Surrogate-model predictions

[surrogate HSE06 hybrid DFT] 4H-silicon carbide, Al–Li complex (AlSi–LiC): association energy ((Al_Si-Li_C)⁺² from Al_Si⁰ + Li_C⁺², > 0 is attractive) = 1.6 eV
[ML-estimated HSE06 hybrid DFT] cadmium telluride, H–N complex (H_i–N_i): association energy (neutral defects, > 0 is attractive) = 2.27 eV
[ML-estimated HSE06 hybrid DFT] beta-gallia (C2/m), As–Zr complex (AsO–ZrGa): association energy (neutral defects, > 0 is attractive) = 1.79 eV
[ML-HSE06 hybrid DFT] C (Fd-3m), interstitial C next to interstitial Li: association energy ((C_i-Li_i)⁺¹ from C_i⁰ + Li_i⁺¹, > 0 is attractive) = 2.14 eV
[surrogate HSE06 hybrid DFT] wurtzite GaN (P63mc), Hf on Ga's site next to Hf on Ga's site: association energy ((Hf_Ga-Hf_Ga)⁺¹ from Hf_Ga⁺¹ + Hf_Ga⁺¹ + e⁻, > 0 is attractive) = -0.17 eV
[surrogate HSE06 hybrid DFT] gallium(III) phosphide, N–C complex (N_P–C_i): association energy (neutral defects, > 0 is attractive) = 1.29 eV
[ML-estimated HSE06 hybrid DFT] aluminum nitride, Lu–vacancy complex (LuAl–VAl): association energy ((Lu_Al-V_Al)⁻² from Lu_Al⁰ + V_Al⁻², > 0 is attractive) = 0.58 eV
[ML-HSE06 hybrid DFT] ordered Hf0.5Zr0.5O2 (Pc), Mg–F complex (Mg_Hf–F_i), alloy in an ordered configuration: association energy ((Mg_Hf-F_i)⁻¹ from Mg_Hf⁻¹ + F_i⁰, > 0 is attractive) = 1.39 eV